Output of a DFT surrogate for materials that may not exist:

amorphous S70Y23Ta7 oxide
functional: ML-r2SCAN
remark: a learned potential made the glass
energy of formation: -2.54 eV/atom

amorphous La48Ta40Si12 oxide
functional: ML-r2SCAN
remark: a learned potential made the glass
energy of formation: -3.33 eV/atom

amorphous Sb44Al35Sc21 oxide
functional: ML-r2SCAN
remark: a learned potential made the glass
energy of formation: -2.59 eV/atom

amorphous Ti43Ta23Ga18Sc16 oxide
functional: ML-r2SCAN
remark: a learned potential made the glass
energy of formation: -2.85 eV/atom

amorphous Si51Al35Ti14 oxide
functional: ML-r2SCAN
remark: a learned potential made the glass
energy of formation: -3.00 eV/atom

amorphous Si-Mg-Ta-Ti-O (cation ratio Si:Mg:Ta:Ti = 59:22:10:9)
functional: ML-r2SCAN
remark: a learned potential made the glass
energy of formation: -2.94 eV/atom

amorphous Sb71Y29 oxide
functional: ML-r2SCAN
remark: a learned potential made the glass
energy of formation: -2.26 eV/atom

amorphous gallium-germanium-sulfur (10 at.% Ga, 8 at.% Ge and 82 at.% S)
functional: ML-r²SCAN+D3
remark: a learned potential made the glass
energy of formation: -0.15 eV/atom